According to ML-r2SCAN, SrSO$_{4}$ in Pmn2$_{1}$, orthorhombic has a single-crystal elastic constant C66 of 28 GPa.

At the ML-r2SCAN level, Pd$_{12}$Ti$_{3}$W in P4$_{2}$/mnm, tetragonal shows a mean imaginary part of the interband dielectric function from 800 to 2500 nm of 36.